# Properties predicted by machine learning for real and hypothetical materials (not first-principles results)

## Nb4Si3Ir3Pt3 (P4/mmm)
ML-r²SCAN results
plasma frequency: 3.64 eV

## Ni2Pt4Cu3 (P1)
ML-r²SCAN results
plasma frequency: 4.19 eV